{"compound": "Li-Nb-Cu-Ni compound Li₉NbCu₅Ni₃", "space_group": "C2/m, No. 12", "system": "Cu–Nb antisite pair, charge: 0", "method": "ML-r²SCAN", "E_f (close antisite pair) [eV]": 0.1}